Task: estimate the ML-r²SCAN+U result for CuGaCrO$_4$ [#91].
Answer: modulus of elasticity in shear 80 GPa

Q: What does ML-r²SCAN+U give for MgCuMn$_4$O$_8$ [#1]?
A: The modulus of elasticity in shear is 56 GPa.